Neural-network predictions for possibly hypothetical materials (not first-principles results):

ML-r2SCAN meta-GGA run on CaPd2NiSi (I4mm, tetragonal) finished: bulk modulus = 119 GPa
ML-r2SCAN with HSE06 band edges run on LaPt2 on O-terminated diamond(110) (remark: this method failed a lab check) finished: electron barrier = 3.67 eV